Learned estimates of DFT results for real and hypothetical materials (not first-principles results)

Calculations on TiCu₇Ni₃Ge₃ (Cmcm, #63) with ML-DFT-r2SCAN (remark: without LO-TO splitting) yield a highest phonon wavenumber at q = 0 (without LO–TO splitting) of 293 cm-1.
With ML-r2SCAN+rVV10, we obtain for the monolayer ZrNCl/Nb(110) interface a rigid work of separation of 0.8 J/m2.
With ML-DFT-r2SCAN, we obtain for AgZnInSe₃ (Cc, #9) a heat of formation of -0.6 eV/atom.
With ML-DFT-HSE06, we obtain for Mn on Hf's site in Ba3HfF10 (Cmcm) (remark: further charges may be stable) an E(0/1−) - E_VBM of 3.1 eV.
Calculations on Dy5S4F7 (I4/mmm) with ML-r2SCAN+rVV10 yield an electron effective mass m* of 0.5 m₀.
Calculations on Ta₂Nb₂Te₅S₅ (C2/m, #12) with ML-DFT-r2SCAN yield an estimated bandgap energy of 0.0 eV.
Calculations on SrMg2Ga2N4 (P42/m) with ML-DFT-HSE06 yield an estimated bandgap energy of 3.0 eV.
Calculations on Rb₄Mn₂VBr₉F₆ (P1, #1) with ML-r2SCAN+U+rVV10 yield an effective mass of holes of 3.0 m₀.